Formula	Theory	Remark	Result
β-AlGaO3/β-(AlxGa1−x)2O3 (x = 0.75) interface on β-Ga2O3(010)	an ML model of a dielectric-dependent hybrid + spin-orbit coupling	this method failed a lab check	VBM of β-AlGaO3 relative to β-Al1.5Ga0.5O3 0.13 eV
LaAlxSc1−xO3 (x = 0.25)/KxAg1−xNbO3 (x = 0.5) interface on SrHfO3(001)	an ML model of a dielectric-dependent hybrid + spin-orbit coupling	this method failed a lab check	VBM of LaAl0.25Sc0.75O3 relative to K0.5Ag0.5NbO3 -0.46 eV
β-(InxGa1−x)2O3 (x = 0.125)/β-(AlxGa1−x)2O3 (x = 0.75) interface on β-Ga2O3(010)	an ML model of a dielectric-dependent hybrid + spin-orbit coupling	this method failed a lab check	VBM of β-In0.25Ga1.75O3 relative to β-Al1.5Ga0.5O3 0.09 eV
PbHfxGe1−xO3 (x = 0.5)/lanthanum scandate interface on PbHf0.75Ti0.25O3(001)	an ML model of a dielectric-dependent hybrid + spin-orbit coupling	this method failed a lab check	VBM of PbHf0.5Ge0.5O3 relative to LaScO3 0.74 eV
YxBi1−xScO3 (x = 0.5)/K0.5Ag0.5Ta0.5Sb0.5O3 interface on SrSnO3(001)	an ML model of a dielectric-dependent hybrid + spin-orbit coupling	this method failed a lab check	VBM of Y0.5Bi0.5ScO3 relative to K0.5Ag0.5Ta0.5Sb0.5O3 0.86 eV
PbTiO3/KNbO3 on PbHfO3(001)	an ML model of a dielectric-dependent hybrid + spin-orbit coupling	this method failed a lab check	VBM of PbTiO3 relative to KNbO3 0.73 eV
potassium tantalate/Sr0.5Pb0.5Hf0.5Ti0.5O3 interface on GdScO3(001)	an ML model of a dielectric-dependent hybrid + spin-orbit coupling	this method failed a lab check	VBM of KTaO3 relative to Sr0.5Pb0.5Hf0.5Ti0.5O3 -1.10 eV
BaHf0.75Ge0.25O3/SrSnO3 on BaTiO3(001)	an ML model of a dielectric-dependent hybrid + spin-orbit coupling	this method failed a lab check	VBM of BaHf0.75Ge0.25O3 relative to SrSnO3 0.37 eV
sodium tantalate/barium stannate interface on SrSnO3(001)	an ML model of a dielectric-dependent hybrid + spin-orbit coupling	this method failed a lab check	VBM of NaTaO3 relative to BaSnO3 0.43 eV
LaAlxSc1−xO3 (x = 0.75)/NaTaxSb1−xO3 (x = 0.5) interface on SrHf0.5Ti0.5O3(001)	an ML model of a dielectric-dependent hybrid + spin-orbit coupling	this method failed a lab check	VBM of LaAl0.75Sc0.25O3 relative to NaTa0.5Sb0.5O3 0.35 eV
CaSnO3/SrHf0.75Sn0.25O3 on KNbO3(001)	an ML model of a dielectric-dependent hybrid + spin-orbit coupling	this method failed a lab check	VBM of CaSnO3 relative to SrHf0.75Sn0.25O3 -0.19 eV
SrxPb1−xSnO3 (x = 0.5)/Ba0.5Sr0.5Hf0.25Ti0.75O3 interface on SrSnO3(001)	an ML model of a dielectric-dependent hybrid + spin-orbit coupling	this method failed a lab check	VBM of Sr0.5Pb0.5SnO3 relative to Ba0.5Sr0.5Hf0.25Ti0.75O3 0.35 eV
lead zirconate/potassium tantalate interface on KTa0.25Nb0.75O3(001)	an ML model of a dielectric-dependent hybrid + spin-orbit coupling	this method failed a lab check	VBM of PbZrO3 relative to KTaO3 0.95 eV
calcium zirconate/LaAlxSc1−xO3 (x = 0.5) interface on Ba0.5Pb0.5TiO3(001)	an ML model of a dielectric-dependent hybrid + spin-orbit coupling	this method failed a lab check	VBM of CaZrO3 relative to LaAl0.5Sc0.5O3 -0.46 eV
silver niobate/silver tantalate interface on SrTiO3(001)	an ML model of a dielectric-dependent hybrid + spin-orbit coupling	this method failed a lab check	VBM of AgNbO3 relative to AgTaO3 0.30 eV
lead zirconate/KxAg1−xNbO3 (x = 0.5) interface on SrZrO3(001)	an ML model of a dielectric-dependent hybrid + spin-orbit coupling	this method failed a lab check	VBM of PbZrO3 relative to K0.5Ag0.5NbO3 0.37 eV
SrHfxSn1−xO3 (x = 0.5)/lanthanum indate interface on Ba0.5Sr0.5TiO3(001)	an ML model of a dielectric-dependent hybrid + spin-orbit coupling	this method failed a lab check	VBM of SrHf0.5Sn0.5O3 relative to LaInO3 -0.89 eV
Ba0.5Sr0.5Zr0.25Sn0.75O3/LaxBi1−xGaO3 (x = 0.5) interface on Ba0.5Sr0.5Zr0.25Sn0.75O3(001)	an ML model of a dielectric-dependent hybrid + spin-orbit coupling	this method failed a lab check	VBM of Ba0.5Sr0.5Zr0.25Sn0.75O3 relative to La0.5Bi0.5GaO3 -1.17 eV
lead titanate/PbSnxTi1−xO3 (x = 0.5) interface on Ba0.5Pb0.5Zr0.5Sn0.5O3(001)	an ML model of a dielectric-dependent hybrid + spin-orbit coupling	this method failed a lab check	VBM of PbTiO3 relative to PbSn0.5Ti0.5O3 0.27 eV
SrHfxTi1−xO3 (x = 0.5)/lead hafnate interface on SrHfO3(001)	an ML model of a dielectric-dependent hybrid + spin-orbit coupling	this method failed a lab check	VBM of SrHf0.5Ti0.5O3 relative to PbHfO3 -0.93 eV
Sr0.5Pb0.5Sn0.75Ti0.25O3/lanthanum scandate interface on K0.5Ag0.5NbO3(001)	an ML model of a dielectric-dependent hybrid + spin-orbit coupling	this method failed a lab check	VBM of Sr0.5Pb0.5Sn0.75Ti0.25O3 relative to LaScO3 0.63 eV
SrSnxTi1−xO3 (x = 0.5)/KxNa1−xNbO3 (x = 0.5) interface on SrTiO3(001)	an ML model of a dielectric-dependent hybrid + spin-orbit coupling	this method failed a lab check	VBM of SrSn0.5Ti0.5O3 relative to K0.5Na0.5NbO3 -0.34 eV
CaxPb1−xSnO3 (x = 0.5)/KTaxNb1−xO3 (x = 0.5) interface on LaScO3(001)	an ML model of a dielectric-dependent hybrid + spin-orbit coupling	this method failed a lab check	VBM of Ca0.5Pb0.5SnO3 relative to KTa0.5Nb0.5O3 0.50 eV
LaxY1−xScO3 (x = 0.5)/silver tantalate interface on BaSn0.25Ti0.75O3(001)	an ML model of a dielectric-dependent hybrid + spin-orbit coupling	this method failed a lab check	VBM of La0.5Y0.5ScO3 relative to AgTaO3 -0.63 eV
lanthanum gallate/SrxPb1−xTiO3 (x = 0.5) interface on K0.5Ag0.5NbO3(001)	an ML model of a dielectric-dependent hybrid + spin-orbit coupling	this method failed a lab check	VBM of LaGaO3 relative to Sr0.5Pb0.5TiO3 -1.00 eV
PbTiO3/Ba0.5Sr0.5Zr0.75Sn0.25O3 on BaHf0.25Ti0.75O3(001)	an ML model of a dielectric-dependent hybrid + spin-orbit coupling	this method failed a lab check	VBM of PbTiO3 relative to Ba0.5Sr0.5Zr0.75Sn0.25O3 1.60 eV
β-Al2O3/β-(AlxGa1−x)2O3 (x = 0.75) interface on β-Ga2O3(010)	an ML model of a dielectric-dependent hybrid + spin-orbit coupling	this method failed a lab check	VBM of β-Al2O3 relative to β-Al1.5Ga0.5O3 0.01 eV
β-Al0.5Ga1.5O3/β-Al0.75In0.25GaO3 on β-AlGaO3(010)	an ML model of a dielectric-dependent hybrid + spin-orbit coupling	this method failed a lab check	VBM of β-Al0.5Ga1.5O3 relative to β-Al0.75In0.25GaO3 0.02 eV
β-(InxGa1−x)2O3 (x = 0.25)/β-AlGaO3 interface on β-Al0.25Ga1.75O3(010)	an ML model of a dielectric-dependent hybrid + spin-orbit coupling	this method failed a lab check	VBM of β-In0.5Ga1.5O3 relative to β-AlGaO3 0.06 eV
PbTiO3/Y0.5Bi0.5GaO3 on K0.5Ag0.5NbO3(001)	an ML model of a dielectric-dependent hybrid + spin-orbit coupling	this method failed a lab check	VBM of PbTiO3 relative to Y0.5Bi0.5GaO3 0.20 eV
SrTiO3/LaAl0.5Sc0.5O3 on La0.5Bi0.5AlO3(001)	an ML model of a dielectric-dependent hybrid + spin-orbit coupling	this method failed a lab check	VBM of SrTiO3 relative to LaAl0.5Sc0.5O3 0.22 eV
potassium niobate/silver niobate interface on SrTiO3(001)	an ML model of a dielectric-dependent hybrid + spin-orbit coupling	this method failed a lab check	VBM of KNbO3 relative to AgNbO3 -0.87 eV